Estimates, from a fitted model

compound | ML-estimated Poisson coefficient
Ti₄NbB₄N 0.18
BaGaMn 0.26
Ni5Sn0.8P0.2B2 0.32
cubic Mg₀.₇₅Fe₁.₂₅SiO₄ [Fd-3m] 0.30
Cu2S3 0.33
ScBr₃ 0.25
SrAl2Bi2O7 0.30
NiAg₇ 0.36
AgP₂Br₇ 0.30
Zn₂Cd₂Bi₂S₇ 0.30
Nb₃AlC 0.27
SiC₁.₀₁₇B₀.₀₁₅₂Mg₀.₀₀₃₈ 0.17
CdO2 0.34
hexagonal Si₀.₇₁Ru₀.₂₉ [P6₃/mmc] 0.25
Re₁₁Si₁₉ 0.22
Hf₆V₄C₇As₃ 0.24
PN 0.20
Y3Co5O12 0.28
Al₂Ti₂S₇ 0.25
Sr3AlB3O9 0.28
Fe₂PN 0.23
Mg₀.₈₃Cr₀.₁₇B₂ 0.17
LaAl₀.₂₉Ni₄.₇₁ 0.31
Ti₀.₄Co₁.₆Hf₃O₂N₃ 0.29
Zr₂InIr₂Cl 0.32
tetragonal Sm₂BaGa₂O₇ [I4/mmm] 0.27
HfTi4NO4 [Fm-3m] 0.28
CeFe3O6 0.33
TiB₁.₇₇Cu₀.₂ 0.16
KI₀.₉₄F₀.₀₆ 0.28
I₇Mg₂Rb₃ 0.29
TiGa₂O₅ 0.31